These calculated values have been blurred a little, so none is exact

Q: What does approximate HSE06 give for substitutional Ca on the Ga site with Be occupying one Ga site as its nearest neighbour in beta-Ga2O3 (C2/m)?
A: The E(-1/-2) − E_VBM is 1.82 eV.

Q: What does approximate HSE06 give for the nearest-neighbour pair of Ge substituting for Al and a single Mg atom replacing Al in α-Al2O3 (R-3c) (remark: some electrons of Ge_Al–Mg_Al(-3) may be the host's own)?
A: The E(-2/-3) − E_VBM is 8.09 eV.

Q: What does approximate HSE06 give for substitutional Ca on the In sublattice in bixbyite In2O3 (Ia-3)?
A: The 0/-1 thermodynamic level (from VBM) is 0.46 eV.

Task: estimate the approximate HSE06 result for Mg on Ge's site in α-quartz GeO2 (P3121) (remark: the host may rearrange around Mg_Ge(0); the host may rearrange around Mg_Ge(+1)).
Answer: energy of the +1/0 transition above the valence band top 0.24 eV

Task: estimate the approximate HSE06 result for a complex of Al replacing a Hf atom and a Si atom occupying a Hf site in monoclinic HfO2 (P21/c) (remark: some electrons of Al_Hf–Si_Hf(-3) may be the host's own).
Answer: thermodynamic -1/-3 level above the valence band 5.12 eV

Q: What does approximate HSE06 give for a vacancy on the O sublattice as a nearest neighbour of the Si monovacancy in α-quartz SiO2 (remark: v_O–v_Si(-2) may not be converged; v_O–v_Si(-4) may not be converged)?
A: The transition level for -2/-4 relative to the VBM is 7.45 eV.

Q: What does approximate HSE06 give for Ti on the Hf site beside substitutional Sr on the Hf sublattice in HfZrO4 (Pc) (an ordered alloy) (remark: the host may rearrange around Sr_Hf–Ti_Hf(0))?
A: The 0/-2 ionization level above the VBM is 1.84 eV.

Task: estimate the approximate HSE06 result for fluorine in place of one oxygen atom next to a vacancy on the oxygen site in A-La2O3.
Answer: transition level above valence band (+2/+1) 4.38 eV

Task: estimate the approximate HSE06 result for the Sn_In-V_In complex in In0.5Ga0.5As, with In and Ga in alternate (001) planes (the real alloy is mostly random) (remark: Sn_In–v_In can rearrange into a lower defect).
Answer: (-1/-2) level measured from the valence band maximum 0.37 eV

Task: estimate the approximate HSE06 result for Al on Zn's site next to Cu on Zn's site in zincite (ZnO).
Answer: transition level above valence band (+1/0) 2.53 eV

Task: estimate the approximate HSE06 result for the B_N-N_B pair in bulk hexagonal BN.
Answer: transition level for +1/0 relative to the VBM 0.32 eV

Task: estimate the approximate HSE06 result for a complex of one C atom in place of a host Si atom and O on the N sublattice at nearest-neighbour separation in β-Si3N4.
Answer: energy of the -1/-2 transition above the valence band top 4.64 eV

Task: estimate the approximate HSE06 result for Cu at a Ga site next to Se replacing an As atom in zinc-blende GaAs.
Answer: position of the 0/-1 level above the VBM 0.32 eV

Q: What does approximate HSE06 give for O substituting for C next to Ti substituting for Si in 4H-SiC?
A: The +1/0 charge-state transition energy above the VBM is 2.4 eV.